Predictions of a model fitted to DFT for known or invented materials:

Mg<sub>2</sub>Ni<sub>8</sub>Ag (C2/m) by ML-DFT (r2SCAN) → imaginary part of the interband dielectric function at 3 eV 9
BaY<sub>2</sub>S<sub>4</sub> (Cmcm) by ML-DFT (r2SCAN) → electronic polarizability α<sub>e</sub> 26 Å³ per formula unit
Mg<sub>4</sub>Ni<sub>3</sub>B<sub>2</sub>Ir<sub>9</sub> (Fm-3m) by ML-DFT (r2SCAN) → Debye temperature 382 K
Sr<sub>6</sub>BaZr(BO<sub>3</sub>)<sub>6</sub> (R-3), (01-15)-oriented surface by ML-DFT (r2SCAN) → position of filled surface states above the valence band edge 1.1 eV
MnFeGeF<sub>6</sub> (C2) by ML-r²SCAN+U and HSE06 → electronic polarizability α<sub>e</sub> 10 Å³ per formula unit
Al(111)/Ti<sub>2</sub>N(111) stack by ML-r²SCAN+rVV10 → separation between the metal and substrate slabs 2.1 Å
Na<sub>3</sub>AlO<sub>3</sub> (I-43m) by ML-DFT (r2SCAN) → Fröhlich polaron coupling constant for holes 12
HoMnO3 (Pnma) by ML-r²SCAN+U → effective mass of holes in the c direction 2.3 m_0
BaCa2O6Pt (P21/c) by ML-DFT (r2SCAN) → Poisson's ratio ν 0.32
La<sub>9</sub>Sc<sub>7</sub>O<sub>24</sub> (P-1) by ML-DFT (r2SCAN) → ratio of bulk to shear moduli (K/G) 2.1
YTiFe<sub>2</sub>O<sub>6</sub> (P-1), evaluated at temperature T = 300 K by ML-r²SCAN+U → median phonon lifetime (heat-carrying modes) 8 ps
Ag2PdAl (P4/mmm) by ML-DFT (r2SCAN) → ħω_p,min 6.7 eV